# Values estimated by a neural network for known or invented materials (not calculations)

ML-r2SCAN meta-GGA run on Pd3AgSe (space group Pma2) finished: imaginary part of the interband dielectric function at 3 eV = 11.7
ML-r2SCAN meta-GGA run on Gd3Pd6Al2 (space group Im-3m) finished: imaginary part of the interband dielectric function at 3 eV = 10.4
ML-r2SCAN meta-GGA run on LaNiRhSbGa (space group P4/nmm) finished: imaginary part of the interband dielectric function at 3 eV = 9.9
ML-r2SCAN meta-GGA run on Ba6Sr24Ca2Y (space group Cmmm) finished: imaginary part of the interband dielectric function at 3 eV = 2.38
ML-r2SCAN+rVV10 run on Y3Sc9In3GeTe8 (space group Pm-3m) finished: imaginary part of the interband dielectric function at 3 eV = 9.4
ML-r2SCAN meta-GGA run on ZrTi5Ni4 (space group P4/mmm) finished: imaginary part of the interband dielectric function at 3 eV = 17.1
ML-r2SCAN meta-GGA run on MgMoGa4 (space group P6/mmm) finished: imaginary part of the interband dielectric function at 3 eV = 22.0
ML-r2SCAN meta-GGA run on Ca5MgCu3Ni2As7 (space group P-6m2) finished: imaginary part of the interband dielectric function at 3 eV = 9.2
ML-r2SCAN meta-GGA run on Sr2Ta2O6F (space group Fd-3m) finished: imaginary part of the interband dielectric function at 3 eV = 0.236
ML-r2SCAN meta-GGA run on Ba7YZr2TaO7 (space group P4/mmm) finished: imaginary part of the interband dielectric function at 3 eV = 3.80
ML-r2SCAN meta-GGA run on Sc2Ni9Sn (space group P4/mmm) finished: imaginary part of the interband dielectric function at 3 eV = 13.3
ML-r2SCAN meta-GGA run on CrMgRh2 (space group Pmmm) finished: imaginary part of the interband dielectric function at 3 eV = 14.7
ML-r2SCAN meta-GGA run on Ti2NiLaCu2Al2 (space group P-4m2) finished: imaginary part of the interband dielectric function at 3 eV = 13.5
ML-r2SCAN meta-GGA run on Sr2In3Ge2 (space group C2/m) finished: imaginary part of the interband dielectric function at 3 eV = 12.3
ML-r2SCAN meta-GGA run on YRhIrGe2 (space group P4/nmm) finished: imaginary part of the interband dielectric function at 3 eV = 10.4
ML-r2SCAN meta-GGA run on Sc6ZnSb2 (space group P-62m) finished: imaginary part of the interband dielectric function at 3 eV = 10.2